Values estimated by a neural network for materials that may not exist (not simulated directly):

Formula; Functional; Remark; Average bond distance [Å]
melt-quenched amorphous Si0.45Hf0.3Ti0.25Ox; ML-r2SCAN+rVV10; a learned potential made the glass; 1.864